# Values estimated by a neural network for real and hypothetical materials

Task: estimate the ML-r²SCAN result for the (100) facet of X1-Nd₂SiO₅ (from the bulk band edges) (remark: 4f levels left out).
Answer: E_vac − E_VBM 5.73 eV

Q: What does ML-r²SCAN+rVV10 give for NaInSnSe₄ in P2₁?
A: The predicted Eg is 1.82 eV.

Q: What does ML-r²SCAN give for La₃Pd₃Ga₈ in Immm?
A: The ΔEf is -0.76 eV atom⁻¹.

Q: What does ML-r²SCAN give for the (01-1) facet of Ba₆Pd₃RhO₁₂ in P-1?
A: The E_vac − E_VBM is 2.56 eV.

Task: estimate the ML-HSE06 result for the (111) facet of half-Heusler LiGaSi (from the bulk band edges).
Answer: E_vac − E_VBM 3.45 eV

Q: What does ML-HSE06 + spin-orbit coupling give for In0.1875Ga0.8125As0.3125Sb0.6875/GaAs0.4375Sb0.5625 on AlAs0.25P0.75(001) (remark: this method failed a lab check)?
A: The CBO (GaAs₀.₄₃₇₅Sb₀.₅₆₂₅ relative to In₀.₁₈₇₅Ga₀.₈₁₂₅As₀.₃₁₂₅Sb₀.₆₈₇₅) is 0.15 eV.

Q: What does ML-r²SCAN give for the (100) facet of Li₁₀Mg₃Zn₇N₁₀ in P-4m2?
A: The E_vac − E_VBM is 3.59 eV.

Task: estimate the ML-r²SCAN+rVV10 result for Sc4FeBi2 in I4/mmm.
Answer: ΔEf -0.55 eV atom⁻¹

Q: What does ML-r²SCAN+rVV10 with HSE06 band edges give for CdTe(110) grown on cubic CdS(110)?
A: The VBO (CdTe relative to CdS) is 1.04 eV.

Task: estimate the ML-r²SCAN result for LaAm₃O₄ in Cmmm.
Answer: ΔEf -2.94 eV atom⁻¹

Q: What does ML-RPBE give for the (112) surface of Ag4Se in P-421c?
A: The energy of hydrogen adsorption with the revised Perdew–Burke–Ernzerhof (RPBE) functional is 0.31 eV.

Q: What does ML-r²SCAN with HSE06 band edges give for ErSb on top of GaP(001) (remark: this method failed a lab check; 4f levels left out)?
A: The barrier height ΦBn is 1.06 eV.

Q: What does ML-r²SCAN give for Fe₆₂O₃₀W₈ glass (remark: a learned potential made the glass)?
A: The gravimetric density is 8.02 g/cm^3.

Task: estimate the ML-r²SCAN result for V2CdRe4PbO22 in P-4.
Answer: me* 6.2 m_e

Task: estimate the ML-r²SCAN+rVV10 result for the (010) surface of K2Th2S5 in Cmcm.
Answer: E_vac − E_VBM 3.78 eV

Q: What does ML-r²SCAN+rVV10 give for a neutral Ga-site vacancy (V_Ga) in Rb₃Ga₂SiAs₂P₄ in P-31m (Ga-rich)?
A: The formation energy is 2.70 eV.